Estimates, from a fitted model

Table. ML-estimated enthalpy of formation [eV per atom].
KSrF3 -3.69
Ag3Hg2I7 -0.35
PtIn2Ag3 -0.19
Ag2TiF6 -2.47
BaFO -3.19
Sc3Bi -0.56
H10N3I (P-6m2) -0.34
SrP6 -0.43
Mg2Ga2Sn2O9 -2.37
Ti0.9Hf0.1N1.33 -1.59
Ba4Mo2PtO12 -2.50
SnClN -0.50
Fe0.153Ni0.017SnTe2 -0.23
LaIn2 -0.58
Dy3Al2InAs6 -1.00
FeAu2Se2Cl16 -0.52
Sm2Re2Se7 -1.09
MgHfO3 -3.55
Ca5N6 -0.78
CsIBr2 -1.17
NbAl1.49Cu0.51 -0.45
LaGe3 -0.58
HfBr4 -1.58
LiIO2F2 -1.52
Gd2Cu2O5 -2.46
InPd3 -0.48
Mg2NiMoO6 -2.31
Ce4O3 -2.70
Na2Sn6Se13 -0.54
Na9Al4F21 -3.50
PdCl4 -0.41
InC2 0.47